Throughout this document, values are a machine-learned model's estimates of what the named functional would produce, not calculations or measurements. Some random noise has been added.

Checked the ML-estimated HSE06 defect-pair binding energy (all species neutral, positive for attraction) for the nearest-neighbour configuration of an extra Pd atom on the monolayer and the Si-on-W substitution in monolayer WSe2 and got 2.67 eV.
ML-estimated r2SCAN | a single Cu interstitial in the interfacial region of NbGe2 (CrSi2 type)/Si(001) (remark: an idealized interface) | interfacial dopant segregation energy | -1.5 eV
The entry for one P atom in place of a host Ge atom and an extra F atom between lattice sites side by side in SiGe, ordered as zinc blende (the real alloy is random) records the ML-estimated HSE06 pairing energy (isolated neutral defects minus neutral pair, positive if bound) as 1.73 eV.
System: 4H-SiC containing Ru on the Si sublattice and the Cr_i defect as nearest neighbours (remark: all defects neutral); functional: ML-estimated HSE06; pair binding energy: 3.2 eV.
For the N interstitial at the boundary between Si(111) and a film of Cd (remark: an idealized interface), the ML-estimated r2SCAN segregation energy (minimum dopant energy over interface sites minus its energy within the semiconductor) is -1.23 eV.
